Estimated by a model fitted to DFT

At the ML-HSE06 level, N on C's site next to Pd on Si's site in 4H-SiC (P63mc) (remark: shallow levels aren't counted) shows a transition level above valence band (+1/0) of 0.49 eV.